These calculated values have been blurred a little, so none is exact

approximate HSE06 run on SiO2, +1 state of Au interstitial, α-quartz finished: diffusion barrier (along [0 0 1]) = 0.5 eV